ML estimates for real and hypothetical materials (not calculations).

ML-r2SCAN+rVV10 predicts that non-crystalline hafnium tantalum zirconium oxide (Hf0.69Ta0.2Zr0.11O2.1) (remark: a learned potential made the glass) has an elastic modulus of 139 GPa. ML-r2SCAN+rVV10 predicts that non-crystalline zirconium lanthanum titanium strontium oxide (Zr0.46La0.23Ti0.21Sr0.1O1.785) (remark: a learned potential made the glass) has an elastic modulus of 106 GPa. ML-r2SCAN+rVV10 gives amorphous Al51P27Sn22 oxide (remark: a learned potential made the glass) an elastic modulus of 106 GPa. ML-r2SCAN+rVV10 gives non-crystalline InAlON (27.5 at.% In, 21.6 at.% Al, 5.1 at.% O and 45.8 at.% N) (remark: a learned potential made the glass) an elastic modulus of 130 GPa. ML-r2SCAN+rVV10 gives non-crystalline Zr-H (7 at.% H, balance Zr, density 2.202 g/cm³) (remark: a learned potential made the glass) an elastic modulus of 70 GPa. ML-r2SCAN+rVV10 gives amorphous Ge63Ga20In17 oxide (remark: a learned potential made the glass) an elastic modulus of 73 GPa. ML-r2SCAN+rVV10 gives non-crystalline SiBON (32.4 at.% Si, 3.6 at.% B, 51.9 at.% O and 12.2 at.% N) (remark: a learned potential made the glass) an elastic modulus of 87 GPa. ML-r2SCAN+rVV10 predicts that non-crystalline HfSrON (35.2 at.% Hf, 3.5 at.% Sr, 36.2 at.% O and 25.1 at.% N) (remark: a learned potential made the glass) has an elastic modulus of 147 GPa.